| crystal | space group | functional | result |
|---|---|---|---|
| MoFeRuZn | I4/mmm, no. 139 | ML-r²SCAN | plasma frequency ωp 3.2 eV |
| Ti8Mn24Nb9Os4 | Pm | ML-r²SCAN | plasma frequency ωp 1.6 eV |
| Ba6Zn5In | Cmmm, no. 65 | ML-r²SCAN | plasma frequency ωp 3.5 eV |
| Ti5Mo | Cmmm, no. 65 | ML-r²SCAN | plasma frequency ωp 3.4 eV |
| BaCr4Pd6Pt9 | P1, no. 1 | ML-r²SCAN | plasma frequency ωp 2.0 eV |
| Ba2LaAg3Li4 | P-4m2 | ML-r²SCAN | plasma frequency ωp 2.6 eV |
| ScMnTe4Pd2S4 | P3m1 | ML-r²SCAN | plasma frequency ωp 2.6 eV |
| CaSc2As2Se | P21/m | ML-r2SCAN, from the Fermi surface | ⟨ħω_p⟩ 1.6 eV |